formula, symmetry, theory, result
BaCr3(InO3)4, "R32, No. 155", ML-r2SCAN+U, magnetisation 0.343 T
LiMnS2, "P-31m, No. 162", ML-DFT-r2SCAN, daylight through a 10 nm film 67.1 %
La2Pt3AlGe4, P-4m2, ML-DFT-r2SCAN, wavelength (dip in reflectance) 630 nm
Ce2Ni2BiAs, "Pm, No. 6", ML-DFT-r2SCAN, reflectance (650 nm) 47.7 %
interface between Co(0001) and LaOBr(001), -, ML-r2SCAN+rVV10, spacing 2.52 Å
MgSeO4, Cmmm, ML-DFT-r2SCAN, highest phonon frequency 860 cm-1
CaLa3Ti8Co2Ir6, I4/mmm, ML-DFT-r2SCAN, states at Fermi level 0.68 per eV per atom
Ti6Ge2SbSe3, C2/m, ML-DFT-r2SCAN, Poisson ratio 0.250